{"formula": "ZrSi2-type HfGe2", "case": "(023)-oriented surface", "xc": "ML-r2SCAN+rVV10", "surface energy [J/m2]": 1.38}
{"formula": "LaPdGe3", "sg": "I4mm", "case": "(105) surface", "xc": "ML-r2SCAN+rVV10", "surface energy [J/m2]": 1.14}